Estimates, from a fitted model

# ML-estimated Debye temperature Θ_D [K]; ML-estimated melting point [K]
HfGeNO | 330 1745
ZrAs0.35S1.05Se0.5 | 300 1695
Ba3AlO | 180 1179
AlNi2W | 300 1762
Ag₃ErBa₃SbAs₃ | 220 1512
Ru₀.₉₉Pt₀.₀₁ | 550 2539
MgSr₃O | 240 1164
BaGe₂Ir₂ | 240 1814
Sn₄Ni | 230 735
Sr₂ZnTe₀.₉W₀.₁O₆ | 400 1795
ZrVTaNbHf | 210 1798
MnGaBe₂ | 570 1454
Lu₀.₅Tm₀.₅B₂ | 600 2632
SrBa₂As₂ | 180 1545
Co₂DyGd | 230 1345
CdS0.06Te0.94 (F-43m) | 160 1288
CaPt2P2 (I4/mmm) | 250 1570
Ta₀.₉₆Au₀.₀₄ | 260 2766
CuYbP₂ | 290 1426
Zr₀.₂₅Nb₀.₇₅ | 230 2175
Sc2Ru | 310 1569
ZrPd1.4Ni0.6In | 250 1645
PbPd₂ | 180 1152
In₂AgAsS₂ | 210 1170
Pd₄Al | 300 1608
Y₂Si₅W₃ (P4/mnc, tetragonal) | 400 2127
In₈Sb₇P | 210 831
YGe6 | 330 862
In₂YbAs | 190 1121
Rh₂Sc₄O | 320 1671
Co₂TiZnN₂ | 480 1561
MgGe2Te2 | 220 1035